A fitted model's guesses for possibly hypothetical materials.

ML-r2SCAN predicts that cubic As8Cs6Ga13Si13 in F-43m, no. 216 has a formation energy of -0.3 eV/atom.
ML-r2SCAN gives orthorhombic aluminum ruthenium oxide AlRuO4 in Cmmm, no. 65 a predicted band gap of 0.1 eV.